Rough figures, taken from calculations and perturbed at random

Q: What does approximate HSE06 give for a hydrogen–arsenic defect pair (H(i)–As(N)) in wurtzite gallium nitride (space group P63mc)?
A: The Eb (energy released on pairing) for neutral pair from neutral constituents is 0.37 eV.

Q: What does approximate HSE06 give for Ba on Hf's site next to Nb on Hf's site in monoclinic HfO2 (space group P21/c)?
A: The (-3/-2) CTL above the VBM is 4.97 eV.